Task: estimate the ML-r²SCAN result for an isolated Cu solute atom in platinum (Pt) (Fm3̄m, No. 225).
Answer: enthalpy of dissolution of the solute from its elemental form -0.45 eV

Q: What does ML-r²SCAN give for an isolated Al solute atom in fcc copper?
A: The enthalpy of dissolution of the solute from its elemental form is -0.76 eV.

Task: estimate the ML-r²SCAN result for a dilute In solute in Zr (P63/mmc).
Answer: enthalpy of dissolution of the solute from its elemental form -0.91 eV